Learned estimates of DFT results for materials that may not exist

When P-62m Pd2Si(11-21) on P21/m PbTi3O7(001) is calculated with ML-r²SCAN+rVV10 with HSE06 band edges (remark: this method failed a lab check), the electron barrier is 0.89 eV.
We ran ML-r2SCAN on amorphous Co80B15Ta5 (remark: a learned potential made the glass; the modulus is about 15% above a fully relaxed glass's) and found that its Young's modulus is 174 GPa.
We ran ML-r²SCAN with HSE06's shift on 47.7SiO2·38.6HfO2·13.6Al2O3 glass (remark: a learned potential made the glass; this method failed a lab check) and found that its estimated Tauc gap is 6.05 eV.
We ran ML-r²SCAN and r²SCAN+rVV10 on MgGeI4 in C2/m and found that its electronic permittivity is 5.55.
When MoP/AlN(000-1) is calculated with ML-r²SCAN with HSE06 band edges (remark: this method failed a lab check), the electron barrier is 1.47 eV.
When a dilute Ga solute in Cr in Im-3m is calculated with ML-r2SCAN, the heat of solution from its element is -0.15 eV.
When RuZn3 on Si(111) is calculated with ML-r²SCAN with HSE06 band edges (remark: this method failed a lab check), the electron barrier is 0.57 eV.
When MoIr7Sr16O32 in C2/m is calculated with ML-HSEsol, the estimated band gap is 0.56 eV.
We ran ML-PBEsol+SOC on AgRh2Si in Fm-3m and found that its resistivity at 300 K is 6.2 μΩ cm.
We ran ML-r²SCAN+rVV10 with HSE06 band edges on Ca replacing Ag (Ca_Ag) in BiAgSrBa in F-43m (under the most favorable growth conditions for the defect) (remark: further charges may be stable) and found that its formation energy with Fermi level in mid gap is 0.83 eV.
We ran ML-r²SCAN+rVV10 on amorphous Al52Ba26Ta22 oxide (remark: a learned potential made the glass) and found that its formation energy is -3.24 eV/atom.
When Sb29S71 glass is calculated with ML-r²SCAN+rVV10 (remark: a learned potential made the glass), the Young's modulus is 18.2 GPa.
We ran ML-r²SCAN with hybrid band edges on SnxSi1−xO2 (x = 0.6)/GaP (remark: a learned potential made the glass; this method failed a lab check) and found that its electron barrier is -0.52 eV.
When Mg24V15O64Sb in Cm is calculated with ML-r2SCAN, the formation energy is -2.80 eV/atom.
We ran ML-r2SCAN on Zn4Pt2SrCa in Amm2 and found that its formation energy is -0.62 eV/atom.
We ran an ML model of the study of a defect (r²SCAN+rVV10, against HSE06's band edges, with one trapped carrier's self-interaction removed) on Pb replacing Bi (Pb_Bi) in Bi5La3O8I8 in P4mm (remark: further charges may be stable) and found that its defect's formation energy in mid-gap, under the growth that favours it is 0.34 eV.
When Y2Au/GaN(10-10) is calculated with ML-r²SCAN with HSE06 band edges (remark: this method failed a lab check), the electron barrier is 0.94 eV.
When Pd4Ga4PrCa in Fddd is calculated with ML-r2SCAN, the plasma frequency is 4.04 eV.
When Sc2Ni2Pd in P4/mbm is calculated with ML-r2SCAN, the plasma frequency is 3.93 eV.
We ran ML-r²SCAN+rVV10 with HSE06 band edges on monolayer SnO on HfSiS (remark: this method failed a lab check) and found that its electron barrier is 2.50 eV.
When ordered Bi2Se0.5S2.5 in C2/m is calculated with ML-G0W0 with spin-orbit coupling, the estimated band gap is 0.64 eV.
We ran ML-r2SCAN on As28Te20Se52 glass (remark: a learned potential made the glass) and found that its static dielectric constant is 15.3.
We ran ML-r²SCAN+rVV10 on Zn2La12SrBa2Sb6 in P-62m and found that its shear modulus is 22.4 GPa.
When Bi5Co5Nb4(101) surface in I-4 is calculated with ML-r2SCAN, the adsorption energy of S by r2SCAN is -2.49 eV.